Machine-learning estimates, not calculations

ML-estimated r2SCAN+rVV10 gives I-4 Ni3P(110) on Pm-3m TmAu(111) a work of separation of 2.77 J/m².
ML-estimated r2SCAN+rVV10 predicts that the cubic YP(100)/cubic TaIr₃(100) interface has a work of separation of 3.89 J/m².
ML-estimated r2SCAN+rVV10 gives the cubic BP(110)/trigonal MgCl₂(0001) interface a work of separation of 0.22 J/m².
ML-estimated r2SCAN+rVV10 predicts that I4/mmm La2O2Te(103) on F-43m InP(110) has a work of separation of 0.64 J/m².